Properties predicted by machine learning (not calculations).

crystal & space group & functional & remark & result \\
\hline
β-In0.5Ga1.5O3/β-Al0.25Ga1.75O3 on β-Al0.5In0.5GaO3(001) & - & an ML model of a dielectric-dependent hybrid+SOC & this method failed a lab check & valence band offset ΔE$_{v}$ (positive if lower in β-Al$_{0.25}$Ga$_{1.75}$O$_{3}$) 0.00 eV \\
Pnnm RuP2(010) on P-3m1 Tm2O2S(01-11) & - & ML-r2SCAN+rVV10 with HSE06 band edges & 4f levels left out & valence band offset ΔE$_{v}$ (positive if lower in Tm$_{2}$O$_{2}$S) 1.03 eV \\
orthorhombic InBr(010) on top of tetragonal Ta$_{2}$Se(001) & - & ML-r2SCAN+rVV10 & this method failed a lab check & work of separation 0.40 J m⁻² \\
amorphous Ga55Zr24Zn21 oxide & - & ML-r2SCAN with HSE06's shift & a learned potential made the glass; this method failed a lab check & predicted Tauc gap 4.07 eV \\
amorphous Se-Ge-Sb (25 at.% Ge and 14 at.% Sb, balance Se) & - & ML-r2SCAN with HSE06's shift & a learned potential made the glass; this method failed a lab check & predicted Tauc gap 1.47 eV \\
P4/mmm NbRu(101) on Immm Rb2PtS2(011) & - & ML-r2SCAN+rVV10 & this method failed a lab check & work of separation 1.18 J m⁻² \\
Mo(110) on Nb-ended NbB2(0001) (aluminium diboride structure) & - & ML-r2SCAN+rVV10 & this method failed a lab check & work of separation 5.63 J m⁻² \\
lanthanum bismuth molybdenum oxide (LaBiMo$_{3}$O$_{12}$) & No. 31 & ML-r2SCAN0 & - & static dielectric constant κ 16.0 \\